Estimated by a model fitted to DFT

surrogate r2SCAN+rVV10 run on P4/mmm PdHg(110) on R-3m PtCoO2(0001) finished: work of separation = 3.8 J/m²